1. crystalline SrZn on amorphous HfO2: ML-DFT (r2SCAN) (remark: a learned potential made the glass) unrelaxed work of separation 2.5 J/m²
2. Tl₃Zr gate on a-Al₂O₃, with 7 interfacial O atoms per nm²: ML-DFT (r2SCAN) (remark: a learned potential made the glass) unrelaxed work of separation 2.6 J/m²
3. crystalline Sn3ZrN4 on amorphous Al2O3 with 7 O/nm² between them: ML-DFT (r2SCAN) (remark: a learned potential made the glass) unrelaxed work of separation 2.8 J/m²
4. largely disordered RuSr gate on a-Al₂O₃, with 4.5 interfacial O atoms per nm²: ML-DFT (r2SCAN) (remark: a learned potential made the glass) unrelaxed work of separation 2.7 J/m²
5. Al₃Hf gate on a-SiO₂: ML-DFT (r2SCAN) (remark: a learned potential made the glass) unrelaxed work of separation 0.8 J/m²
6. Re3Bi on amorphous HfO2: ML-DFT (r2SCAN) (remark: a learned potential made the glass) unrelaxed work of separation 0.2 J/m²
7. crystalline YC gate on a-Al₂O₃, with 2 interfacial O atoms per nm²: ML-DFT (r2SCAN) (remark: a learned potential made the glass) unrelaxed work of separation 3.4 J/m²
8. crystalline Tl₃Pt gate on a-HfO₂, with 2 interfacial O atoms per nm²: ML-DFT (r2SCAN) (remark: a learned potential made the glass) unrelaxed work of separation 1.4 J/m²